Crystal  Symmetry  System  Theory  Remark  Result
non-crystalline Si₀.₇₀₁B₀.₂₁₆N₀.₀₈₂:H (3 at.% H, mass density 2.366 g cm⁻³)  -  -  ML-r²SCAN+rVV10  a learned potential made the glass  Young's modulus 130 GPa
interface of SrZrₓSn₁₋ₓO₃ (x = 0.25) with Ba₀.₅Ca₀.₅Hf₀.₇₅Ge₀.₂₅O₃, pseudomorphic on LaScO₃(001)  -  -  an ML model of a dielectric-dependent hybrid with spin–orbit coupling  this method failed a lab check  Ev(first layer) - Ev(second layer) -0.2 eV
orthorhombic PtSnS₃  Pnma  -  ML-r²SCAN+rVV10  -  enthalpy of formation -0.5 eV atom⁻¹
triclinic Ca₁₂Al₆In₃Sn₂Bi  P-1  -  ML-r2SCAN meta-GGA  -  unscreened plasma frequency 2.0 eV
non-crystalline Al₂₂.₉Si₁₅.₃O₅₅.₆N₆.₂  -  -  ML-r2SCAN meta-GGA  a learned potential made the glass  estimated band gap (tail states included) 3.8 eV
triclinic AsI₃F₆  P-1  -  ML-r²SCAN+rVV10  -  enthalpy of formation -1.6 eV atom⁻¹
trigonal Sr₃CdTa₂O₉  P-3m1  -  ML-r2SCAN meta-GGA  -  bulk elastic modulus 147 GPa
tetragonal Fe₃Tc₂Zn  P4/mmm  -  ML-r2SCAN meta-GGA  -  ρ(300 K) 49 uOhm cm
Ga(010)/MoSi-terminated Mo₃Si(001) interface  -  -  ML-r²SCAN+rVV10  this method failed a lab check  work of separation 2.9 J m-2
rhombohedral As₂ZnCoO₆  R3  -  ML-r²SCAN+U  without LO-TO splitting  maximum zone-center phonon frequency (no LO-TO splitting) 800 cm^-1
GeBi2TeS3  R-3m  Te on Bi's site  ML-r²SCAN with HSE06 band edges  further charges may be stable  (0/+1) thermodynamic transition level above the valence band edge 0.9 eV
hexagonal RbErS₂  P6₃/mmc  Rbᵢ migration, ion charge: 1, path: the easiest  ML-r²SCAN+rVV10 on a learned potential's paths  -  migration barrier 0.3 eV